Estimates for ideal, clean interfaces

Calculations on TiAlN2(001) (P4/mmm) [rock salt (100)] on LaRh(111) (Cmcm) with ML-predicted r²SCAN+rVV10 yield a work of separation of 2.09 J/m². With ML-predicted r²SCAN+rVV10, we obtain for LaRh(001) (Cmcm) on calcium stannate (001) (Pnma) (remark: this method failed a lab check: work of separation) a work of separation of 2.28 J/m². Calculations on lead(111)/corundum-type indium oxide (01−12) with ML-predicted r²SCAN+rVV10 (remark: this method failed a lab check: a work of adhesion's change between two substrates) yield a work of separation of 0.93 J/m². Calculations on ruthenium diboride (100) (Pmmn) on palladium ditelluride (0001) (P-3m1) with ML-predicted r²SCAN+rVV10 yield a work of separation of 1.55 J/m². Calculations on Pt2Ge(10-10) (P-62m) on Ca3SnO(100) (Pm-3m) with ML-predicted r²SCAN+rVV10 (remark: this method failed a lab check: work of separation) yield a work of separation of 1.75 J/m². With ML-predicted r²SCAN+rVV10, we obtain for Co2MnAl(111) (Fm-3m) on boron arsenide (111)A (F-43m) (remark: this method failed a lab check: work of separation) a work of separation of 3.75 J/m². With ML-predicted r²SCAN+rVV10, we obtain for sodium chloride (110) (Fm-3m) on Ca4Sb2O(001) (I4/mmm) a work of separation of 0.39 J/m². With ML-predicted r²SCAN+rVV10, we obtain for calcium(110) (Fm-3m) on potassium oxide (110) (Fm-3m) (remark: this method failed a lab check: work of separation) a work of separation of 1.01 J/m². Calculations on BaPd(010) (Cmcm) on molybdenum(100) (Im-3m) with ML-predicted r²SCAN+rVV10 yield a work of separation of 2.07 J/m². Calculations on calcium monophosphide (10-10) (P-62m) on gallium phosphide (110) (F-43m) with ML-predicted r²SCAN+rVV10 yield a work of separation of 1.22 J/m². Calculations on NdHg(100) (Pm-3m) on boron nitride (0001) (P63/mmc) with ML-predicted r²SCAN+rVV10 (remark: this method failed a lab check: work of separation) yield a work of separation of 0.34 J/m². Calculations on trivanadium silicide (110) (Pm-3n) on ruthenium(10-11) (P63/mmc) with ML-predicted r²SCAN+rVV10 yield a work of separation of 5.75 J/m². Calculations on C2/m CoGe(001) on P-4m2 CdZnTe2(112) [zincblende (110)] with ML-predicted r²SCAN+rVV10 (remark: this method failed a lab check: work of separation) yield a work of separation of 1.48 J/m². Calculations on YPt2(111) (Fd-3m) on copper germanium telluride (121) (Imm2) with ML-predicted r²SCAN+rVV10 yield a work of separation of 2.57 J/m². Calculations on P63/m Nb3Te4(10-10) on P63/mmc NiAs(10-10) with ML-predicted r²SCAN+rVV10 yield a work of separation of 1.22 J/m². With ML-predicted r²SCAN+rVV10, we obtain for P6/mmm ScB2(0001) on P4/mmm FePt(001) a work of separation of 5.97 J/m². With ML-predicted r²SCAN+rVV10, we obtain for PtIn2(111) (Fm-3m) on zinc ferrite (111) (Fd-3m) (remark: this method failed a lab check: work of separation) a work of separation of 1.25 J/m². With ML-predicted r²SCAN+rVV10, we obtain for Im-3m Li(110) on I4/m Nb5Te4(110) a work of separation of 1.18 J/m². With ML-predicted r²SCAN+rVV10, we obtain for tantalum(100) (Im-3m) on Sr2Nb5O9(001) (P4/mmm) a work of separation of 2.38 J/m². With ML-predicted r²SCAN+rVV10, we obtain for silica(100) (P43212) on La2GeI2(0001) (R-3m) a work of separation of 0.51 J/m². Calculations on molybdenum monocarbide (11-20) (P-6m2) on niobium digermanide (0001) (P6222) with ML-predicted r²SCAN+rVV10 yield a work of separation of 3.77 J/m². Calculations on Fm-3m LaH2(111) on Fm-3m NaCl(110) with ML-predicted r²SCAN+rVV10 (remark: this method failed a lab check: work of separation) yield a work of separation of 0.44 J/m². Calculations on Mo5Ge3(110) (I4/mcm) on barium germanate (001) (P212121) with ML-predicted r²SCAN+rVV10 (remark: this method failed a lab check: work of separation) yield a work of separation of 1.13 J/m². Calculations on CaSnF6(01-12) (R-3) on strontium stannate (001) (Pnma) with ML-predicted r²SCAN+rVV10 yield a work of separation of 1.2 J/m². Calculations on palladium monogermanide (101) (Pnma) on Sb2TeSe2(0001) (R3m) with ML-predicted r²SCAN+rVV10 (remark: this method failed a lab check: work of separation) yield a work of separation of 0.81 J/m². With ML-predicted r²SCAN+rVV10, we obtain for tantalum oxynitride (100) (P21/c) on strontium oxide (100) (Fm-3m) a work of separation of 1.02 J/m². With ML-predicted r²SCAN+rVV10, we obtain for P63/mmc Ru(10-10) on Pm-3m SrZrO3(100) (remark: this method failed a lab check: work of separation) a work of separation of 2.15 J/m². Calculations on nickel disilicide (110) (Fm-3m) on lanthanum copper oxysulfide (001) (P4/nmm) with ML-predicted r²SCAN+rVV10 (remark: this method failed a lab check: work of separation) yield a work of separation of 1.52 J/m². With ML-predicted r²SCAN+rVV10, we obtain for R-3m MoB2(10-14) on Cmcm TaB(010) a work of separation of 4.58 J/m². Calculations on P-3m1 MgCl2(0001) on R-3m TlBiS2(0001) with ML-predicted r²SCAN+rVV10 yield a work of separation of 0.15 J/m². With ML-predicted r²SCAN+rVV10, we obtain for copper(100) (Fm-3m) on iridium oxide (110) (P42/mnm) a work of separation of 2.52 J/m². With ML-predicted r²SCAN+rVV10, we obtain for Fm-3m ScSb(100) on P63mc KSnAs(10-10) (remark: this method failed a lab check: work of separation) a work of separation of 0.65 J/m².